Values estimated by a neural network for possibly hypothetical materials (not simulated directly)

[ML-r2SCAN meta-GGA] cubic tantalum [Im3̄m], dilute Au impurity: enthalpy of dissolution of the solute from its elemental form = -0.37 eV
[ML-r2SCAN meta-GGA] hexagonal rhenium [P6₃/mmc], dilute Sn impurity: enthalpy of dissolution of the solute from its elemental form = 1.31 eV